Estimates, from a fitted model

Columns: ML-estimated thermal conductivity [W/(m K)]; ML-estimated heat of formation [eV/atom]; ML-estimated bulk modulus K [GPa]; ML-estimated Debye temperature [K]; ML-estimated melting point T_m [K]
Br₆Cs₄Mn: 0.55, -1.89, 14.0, 125, 823
Pt₄Sr₃S₄: 6.8, -1.20, 86, 208, 1621
Sr1.74La0.26SbFeO6: 3.37, -2.51, 160, 481, 1844
Zn0.97Cd0.03Sb [Pbca]: 2.87, -0.08, 54, 244, 816
ZnCl: 2.77, -1.16, 18.0, 183, 563
Ti₂S₅O₁₆: 2.38, -1.82, 23.1, 343, 665
Cs₃PSe₄: 0.59, -1.11, 14.1, 116, 932
Si3Bi4Pd: 5.2, 0.01, 58, 181, 730
Rb₃Bi₂I₆Br₃ [P3̄m1]: 0.238, -1.07, 12.8, 116, 801
phosphorus(V) chloride: 1.23, -0.75, 7.5, 160, 252
Y₂Ti₃ZnO₁₀: 1.94, -3.34, 175, 543, 1820
W₀.₇₂Nb₀.₂₈Se₂: 9.3, -0.71, 52, 226, 1586
Er3Eu5O12: 4.12, -3.67, 137, 368, 2448
ScBe2Si2P5: 11.8, -0.62, 91, 543, 1645
PbW₀.₈₅Mo₀.₁₅S₄: 1.17, -0.51, 31.0, 172, 1061
Rb2Sr(SeS4)2: 0.69, -0.79, 17.4, 195, 681